Surrogate-model predictions

* Ru(0001) on BeO(10−10) (wurtzite structure): surrogate r2SCAN+rVV10 (remark: this method failed a lab check: a work of adhesion's change between two substrates) W_sep 0.9 J m⁻²
* CaAg(001)/hexagonal Co(0001): surrogate r2SCAN+rVV10 W_sep 2.4 J m⁻²
* Pnma ThS2(001) on P-3m1 SrMg2As2(0001): surrogate r2SCAN+rVV10 W_sep 1.25 J m⁻²
* P63/mmc Be(0001) on R-3m KNdTe2(0001): surrogate r2SCAN+rVV10 (remark: this method failed a lab check: work of separation) W_sep 0.37 J m⁻²
* Pt3Si(10-1)/Sb2S3(100): surrogate r2SCAN+rVV10 (remark: this method failed a lab check: work of separation) W_sep 1.22 J m⁻²
* P63/mmc Hf3Al3C5(0001) on Pm-3m MgAg(100): surrogate r2SCAN+rVV10 W_sep 2.38 J m⁻²
* P63/mmc MoTe2(0001) on Pnma CaH2(001): surrogate r2SCAN+rVV10 W_sep 0.38 J m⁻²
* Pb(111) on TaN-ended Ta2N(−12−11) (ε-Fe2N structure): surrogate r2SCAN+rVV10 (remark: this method has passed no lab check, and failed one on pairs that react) W_sep 1.91 J m⁻²
* Sc2C(01-11)/FeSn(0001): surrogate r2SCAN+rVV10 W_sep 2.74 J m⁻²
* Zr3Te(101)/Li2O(111): surrogate r2SCAN+rVV10 (remark: this method failed a lab check: work of separation) W_sep 0.94 J m⁻²
* Pt3Si(10-1)/perovskite CaSnO3(001): surrogate r2SCAN+rVV10 (remark: this method failed a lab check: work of separation) W_sep 1.72 J m⁻²
* Ti3B4(001)/TbZn(110): surrogate r2SCAN+rVV10 W_sep 2.72 J m⁻²
* tetragonal BaTiO3(110)/SrZnF4(001): surrogate r2SCAN+rVV10 W_sep 1.16 J m⁻²
* ScRh3(100)/Na(110): surrogate r2SCAN+rVV10 W_sep 1.64 J m⁻²
* YNiBi(110)/GaSb(110): surrogate r2SCAN+rVV10 W_sep 1.84 J m⁻²
* InBi(001)/ZnAl2Se4(001): surrogate r2SCAN+rVV10 (remark: this method failed a lab check: work of separation) W_sep 0.43 J m⁻²
* Pb2ZrTiO6(110) [perovskite (100)]/InGaO3(11-20): surrogate r2SCAN+rVV10 W_sep 2.1 J m⁻²
* P(010)/InGaO3(0001): surrogate r2SCAN+rVV10 W_sep 0.28 J m⁻²
* P21/c Ba3P14(010) on Fm-3m NaI(100): surrogate r2SCAN+rVV10 W_sep 0.2 J m⁻²
* Ni3Ge(110)/Rh(111): surrogate r2SCAN+rVV10 W_sep 4.44 J m⁻²
* YCuO2(10-10)/PrN(100): surrogate r2SCAN+rVV10 W_sep 1.09 J m⁻²
* P-6m2 WN(10-10) on I-42d CdGeAs2(100): surrogate r2SCAN+rVV10 (remark: this method failed a lab check: work of separation) W_sep 0.79 J m⁻²
* Pd7Se4(010)/NbAu2(10-10): surrogate r2SCAN+rVV10 W_sep 4.07 J m⁻²
* NbB2(0001)/V2O5(001): surrogate r2SCAN+rVV10 (remark: this method failed a lab check: work of separation) W_sep 3.63 J m⁻²